{"formula": "crystalline TaAlC₂ gate on a-Al₂O₃", "xc": "ML-r2SCAN", "remark": "a learned potential made the glass; this method failed a lab check", "effective metal work function [eV]": 4.31}